Estimates for ideal, clean interfaces

Formula, Theory, Remark, Work of separation [J m-2]
K2PtS2(001)/BaAgSb(0001), ML-predicted r2SCAN+rVV10, -, 0.9
AlNbO4(20-1)/BaSb2O6(11-20), ML-predicted r2SCAN+rVV10, -, 0.7
FePt(101)/InTe(100), ML-predicted r2SCAN+rVV10, -, 1.4
Ti5Si4(001)/BiPO4(10-10), ML-predicted r2SCAN+rVV10, this method failed a lab check: work of separation, 2.6
Cu15Si4(100)/MgAg(100), ML-predicted r2SCAN+rVV10, -, 2.4
Y3Ge4(001)/Pa(101), ML-predicted r2SCAN+rVV10, -, 2.6
BaZnO2(01-12)/SiC(100) (F-43m), ML-predicted r2SCAN+rVV10, -, 3.5
F-43m NbFeSb(100) on Pa-3 PtAs2(100), ML-predicted r2SCAN+rVV10, -, 2.8
Pm-3m ThTe(110) on Fm-3m LaTe(100), ML-predicted r2SCAN+rVV10, -, 0.9
α-cristobalite-type SiO2(001)–Re(0001) interface, ML-predicted r2SCAN+rVV10, this method failed a lab check: a work of adhesion's change between two substrates, 2.6
TiN(001) on Mo-ended MoB2(0001) (rhombohedral MoB2 structure), ML-predicted r2SCAN+rVV10, "this method has passed no lab check, and failed one on pairs that react", 2.8
Ca(100)/Ta2Si(211), ML-predicted r2SCAN+rVV10, -, 2.2
HfSiS(001)/NbGe2(0001), ML-predicted r2SCAN+rVV10, -, 1
Rh(100)/Y2GeO5(20-1), ML-predicted r2SCAN+rVV10, this method failed a lab check: work of separation, 1.5
TaN(11-20) (P-62m)/MoB(001), ML-predicted r2SCAN+rVV10, -, 2.7
SrO(100)/P2O5(100), ML-predicted r2SCAN+rVV10, -, 0.3
W5Si3(101)/Pd5B2(100), ML-predicted r2SCAN+rVV10, -, 4.1
Pm-3m HfRu(100) on Cmcm CaPtO3(011), ML-predicted r2SCAN+rVV10, this method failed a lab check: work of separation, 6.4
LuRh2(111)/Sn(101), ML-predicted r2SCAN+rVV10, -, 3
hexagonal CdSe(10-10)/AuBr(001), ML-predicted r2SCAN+rVV10, -, 0.2
UO3(110)/MgAl2O4(100), ML-predicted r2SCAN+rVV10, -, 2.1
Pt2Si(112)/GdScO3(110), ML-predicted r2SCAN+rVV10, this method failed a lab check: work of separation, 1.3
CuAu3(100)/ThN(100), ML-predicted r2SCAN+rVV10, -, 2.5
Pmn21 AgCd2GaS4(100) on Pmn21 Ag3PS4(100), ML-predicted r2SCAN+rVV10, -, 0.7
R-3m PdCoO2(01-15) on I222 Ag2BaSnS4(001), ML-predicted r2SCAN+rVV10, this method failed a lab check: work of separation, 1.3
C2/c Cu6Sn5(110) on R-3m Ca2AsI(10-11), ML-predicted r2SCAN+rVV10, this method failed a lab check: work of separation, 0.9
TmAu(100)/Fe(111), ML-predicted r2SCAN+rVV10, -, 3.6
Cmcm ZrGe2(010) on C2/m Nb2Se(001), ML-predicted r2SCAN+rVV10, -, 1.6
OsB2(110)–K(110) interface, ML-predicted r2SCAN+rVV10, "this method has passed no lab check, and failed one on pairs that react", 1.4
RbF(100)/TlInSe2(110), ML-predicted r2SCAN+rVV10, -, 0.2
Ti-terminated Ti2AlC(0001)–Pd(001) interface, ML-predicted r2SCAN+rVV10, "this method has passed no lab check, and failed one on pairs that react", 5.8
Co2FeSi(100)/PrMg(110), ML-predicted r2SCAN+rVV10, -, 2.9